Estimates for ideal, clean interfaces

BaTe3 (100) [P-421m] with a MnO2 (101) [P42/mnm] overlayer; ML-r2SCAN+rVV10; interface separation energy: 0.8 J/m^2
Hf2N2S (01-11) [P-3m1] with a Bi2Se3 (0001) [R-3m] overlayer; ML-r2SCAN+rVV10; interface separation energy: 0.3 J/m^2
Cu2CdSiTe4 (001) [I-42m] with a PbS (110) [Fm-3m] overlayer; ML-r2SCAN+rVV10; interface separation energy: 0.6 J/m^2
Fm-3m K2S(111) on P-31m SrSb2O6(11-20); ML-r2SCAN+rVV10; interface separation energy: 0.9 J/m^2
BaF2 (110) [Fm-3m] with an IrO2 (110) [P42/mnm] overlayer; ML-r2SCAN+rVV10 (remark: this method failed a lab check: work of separation); interface separation energy: 1 J/m^2
Hf2Ge (112) [I4/mcm] with a Zr2Ni (110) [I4/mcm] overlayer; ML-r2SCAN+rVV10; interface separation energy: 4.2 J/m^2
ZrSiSe (001) [P4/nmm] with a LuMg (100) [Pm-3m] overlayer; ML-r2SCAN+rVV10; interface separation energy: 2.2 J/m^2
SiSe2 (110) [Ibam] with a Co (10-11) [P63/mmc] overlayer; ML-r2SCAN+rVV10 (remark: this method failed a lab check: work of separation); interface separation energy: 0.8 J/m^2